Estimated by a model fitted to DFT

{"formula": "HfZrO4 (HZO)", "sg": "Pc, no. 7", "case": "Si_Hf–Li_Zr pair, an ordered alloy", "xc": "ML-estimated HSE06", "remark": "shallow levels aren't counted", "(+/0) thermodynamic transition level above the valence band edge [eV]": 0.9}
{"formula": "β-Ga2O3", "sg": "C2/m", "case": "Mo on Ga's site next to a vacancy of O", "xc": "surrogate HSE06", "E_bind (Fermi level at the host's own trapped hole's level, energy released on pairing) [eV]": -1.85}